Neural-network predictions (not simulated directly).

- MoRh6Ge5 in Cmmm: ML-r2SCAN meta-GGA plasma frequency 3.47 eV
- Pb(100)/1L-Bi2Te3 junction: ML-r2SCAN+rVV10 unrelaxed work of separation 0.39 J/m²
- Na2Cr2USe6 in C2/m: ML-r2SCAN meta-GGA bulk modulus 41.0 GPa
- fcc Co, dilute-limit Si incorporation: ML-r2SCAN meta-GGA heat of solution from its element -1.11 eV